Estimates, from a fitted model

In contrast, GaC<sub>2</sub>H<sub>6</sub>TeCl<sub>3</sub> has an ML-estimated band gap of 3.6 eV.

In contrast, KSbO<sub>2</sub> has an ML-estimated thermal conductivity k of 4.08 W/(m K).

In contrast, Ga2SnPbSe6 has an ML-estimated band gap of 1.8 eV.

In contrast, hexagonal Eu<sub>5</sub>As<sub>3</sub>H (No. 193) has an ML-estimated volume per atom of 26.0 Å^3.